Calculated results with some random noise added

- 4H-SiC [P63mc], complex of Be in place of one Si atom and a F atom at an interstitial site: approximate HSE06 (remark: Be_Si–F_i can rearrange into a lower defect) stabilization energy of the pair in Be_Si(-2) + F_i(+1) → Be_Si–F_i(-1) 2.62 eV
- wurtzite AlN, Li on Al's site next to Mg on Al's site: approximate HSE06 binding energy of the pair in charge state -1 -0.02 eV
- zinc-blende GaAs [F-43m], oxygen substituting for arsenic paired with the arsenic vacancy: approximate HSE06 (remark: O_As–v_As(-2) can rearrange into a lower defect; the host may rearrange around O_As–v_As(-2); O_As–v_As can rearrange into a lower defect; the host may rearrange around O_As(-1); v_As can rearrange into a lower defect) binding energy associated with O_As(-1) + v_As(-1) → O_As–v_As(-2) 0.94 eV
- wurtzite GaN, one S atom in place of a host N atom immediately neighbouring one P atom in place of a host N atom: approximate HSE06 binding energy of the neutral pair 0.31 eV
- crystalline InGaZnO4, with Ga and Zn ordered in rows, Si on Ga's site next to interstitial O: approximate HSE06 fixed-charge binding energy for Si_Ga(+1) + O_i(0) → Si_Ga–O_i(+1) 0.07 eV
- hafnon, HfSiO4, oxygen vacancy paired with the oxygen vacancy: approximate HSE06 binding energy (attraction positive) for v_O(-2) + v_O(0) → v_O–v_O(-2) 0.44 eV
- tetragonal SnO, V_O defect paired with Na at a site normally held by Sn at nearest-neighbour distance: approximate HSE06 binding energy (positive if they attract) (Na_Sn(-1) + v_O(+2) → Na_Sn–v_O(+1)) 0.79 eV
- 2H-MoS2 [P63/mmc], V_Mo defect adjacent to C substituting for S: approximate HSE06 (remark: C_S–v_Mo(-2) can rearrange into a lower defect; C_S–v_Mo can rearrange into a lower defect) binding energy of the complex formed via C_S(-1) + v_Mo(-1) → C_S–v_Mo(-2) 1.66 eV
- rutile SnO2, nearest-neighbour configuration of Zn substituting for Sn and interstitial H: approximate HSE06 neutral complex dissociation energy 3.27 eV
- m-ZrO2, Hf on Zr's site next to interstitial O: approximate HSE06 complex binding energy for total charge 0 0.1 eV
- zinc-blende AlAs, nearest-neighbor pair of a H_i interstitial and an oxygen atom occupying an arsenic site: approximate HSE06 binding energy (positive if they attract) (between neutral defects) 3.07 eV
- SiGe, ordered as zinc blende (the real alloy is random), V_Ge-O_i complex: approximate HSE06 (remark: v_Ge–O_i(-2) can rearrange into a lower defect; the host may rearrange around v_Ge–O_i(-2); v_Ge–O_i can rearrange into a lower defect; v_Ge(-2) can rearrange into a lower defect) binding energy of the -2 complex 2.58 eV
- β-Ga2O3, nearest-neighbour configuration of substitutional In on the Ga site and the N-on-O substitution: approximate HSE06 (remark: In_Ga–N_O(+5) can rearrange into a lower defect; the host may rearrange around In_Ga–N_O(+5); In_Ga–N_O(+5) may not be converged) binding energy (positive if they attract) (In_Ga(0) + N_O(+4) + h⁺ → In_Ga–N_O(+5)) -1.49 eV
- theta-Al2O3 [C2/m], O vacancy adjacent to the Hf-on-Al substitution: approximate HSE06 binding energy (positive if they attract) (Hf_Al(0) + v_O(0) → Hf_Al–v_O(0)) 0.88 eV
- α-quartz SiO2, F interstitial in the first coordination shell of substitutional S on the O site: approximate HSE06 (remark: F_i can rearrange into a lower defect) neutral-state association energy 2.1 eV
- monoclinic HfO2, substitutional Lu on the Hf sublattice paired with Nb replacing a Hf atom: approximate HSE06 energy lowering upon pairing, Lu_Hf(-1) + Nb_Hf(+1) → Lu_Hf–Nb_Hf(0) 0.02 eV
- rutile GeO2 [P42/mnm], complex of an interstitial H atom and an empty Ge lattice site at nearest-neighbour separation: approximate HSE06 (remark: v_Ge–H_i can rearrange into a lower defect; v_Ge(-4) may not be converged; v_Ge can rearrange into a lower defect) energy released by the reaction v_Ge(-4) + H_i(+1) → v_Ge–H_i(-3) 3.61 eV
- sinoite (Si2N2O), V_N vacancy paired with interstitial H: approximate HSE06 (remark: v_N–H_i can rearrange into a lower defect; v_N can rearrange into a lower defect) binding energy for v_N(+1) + H_i(+1) → v_N–H_i(+2) -0.05 eV
- beta-Si3N4 [P63/m], nearest-neighbor pair of O in place of one N atom and Ge in place of one Si atom: approximate HSE06 (remark: the host may rearrange around O_N(0)) neutral binding energy 0.92 eV
- rhombohedral LaAlO3, complex of F at an O site and F on the O site: approximate HSE06 binding energy for all-neutral constituents -0.04 eV
- silicon, complex of a Ga_Si substitution and interstitial Li: approximate HSE06 binding energy (positive if they attract) (between neutral defects) 1.71 eV
- bixbyite In2O3, Zr on In's site next to a vacancy of O: approximate HSE06 binding energy of the +1 complex -0.58 eV